Estimates, from a fitted model

For each compound: ML-estimated thermionic work function [eV]; ML-estimated modulus of compression [GPa]; ML-estimated highest phonon frequency [cm⁻¹]
HgMg2Zr: 4.0, 70, 251
Hf2SiC3: 4.3, 201, 841
Re0.3W0.7C: 4.9, 416, 687
trigonal Ti2Sc6O [P-3m1, no. 164]: 3.8, 79, 387
GdTeCl: 4.4, 52, 227
Rh2Zr3: 3.8, 136, 222
MnB6: 4.8, 227, 1027
HoB6: 4.6, 168, 1318